formula & space group & theory & remark & estimated least direct gap [eV] \\
\hline
triclinic Ge$_{16}$H$_{22}$Br$_{6}$F$_{2}$N$_{2}$Sn & #2 & ML-r²SCAN+rVV10 & - & 2.3 \\
orthorhombic Ce$_{2}$KCl$_{4}$F$_{3}$ & #65 & ML-HSE06 & - & 4.4 \\
orthorhombic CuIn$_{3}$Y$_{3}$Ba$_{3}$O$_{13}$ & #43 & ML-HSE06 & - & 3.3 \\
Ti2SnO5 & Pmmn & ML-r2SCAN & - & 1.8 \\
Sr2NiGaO6 & P21/c & ML-HSE06 & - & 1.3 \\
orthorhombic Mn$_{2}$Ba$_{5}$O$_{8}$ & #71 & ML-r²SCAN+U & - & 1.4 \\
monoclinic AuAgNbF$_{8}$ & #12 & ML-HSE06 & - & 2.4 \\
rhombohedral Mo$_{2}$ZnO$_{7}$ & #148 & ML-r²SCAN+U & - & 4.1 \\
monoclinic PdBi$_{2}$MgY$_{2}$O$_{9}$ & #15 & ML-HSE06 & - & 2.7 \\
orthorhombic AgTiO$_{5}$As & #62 & ML-GW (G0W0@r²SCAN) & - & 4.1 \\
tetragonal UOCl$_{4}$ & #87 & ML-HSE06 & - & 3.0 \\
triclinic Mo$_{3}$AlO$_{6}$ & #2 & ML-r2SCAN & - & 0.5 \\
Pr2Mo3O12 & Fddd & ML-HSE06 & 4f levels left out & 5.0 \\
triclinic Ni$_{14}$H$_{26}$Cu$_{2}$N$_{4}$O$_{10}$ & #2 & ML-r²SCAN+rVV10 & - & 0.7 \\
triclinic Ag$_{2}$BaGeSeTe$_{3}$ & #1 & ML-HSE06 & - & 0.5 \\
Cr7SiGe7S3O21 & Cmc21 & ML-r2SCAN & - & 1.7 \\
triclinic C$_{10}$H$_{10}$BrNO$_{3}$S & #2 & ML-r²SCAN+rVV10 & - & 3.5 \\
orthorhombic TaCuCs$_{2}$S$_{4}$ & #59 & ML-r²SCAN+rVV10 & - & 2.5 \\
orthorhombic Cr$_{3}$CsO$_{8}$ & #62 & ML-r²SCAN+U & - & 2.1 \\
rhombohedral Ga$_{3}$PdNa$_{3}$O$_{8}$ & #166 & ML-r2SCAN & - & 2.5 \\
monoclinic KH$_{3}$FPO$_{4}$ & #14 & ML-HSE06 & - & 7.9 \\
orthorhombic Co$_{3}$InO$_{6}$ & #33 & ML-HSE06 & - & 3.4 \\
orthorhombic Fr$_{2}$GeP$_{2}$ & #72 & ML-r²SCAN+rVV10 & - & 1.6 \\
Be2BMoO6 & Cc, no. 9 & ML-HSE06 & - & 2.1 \\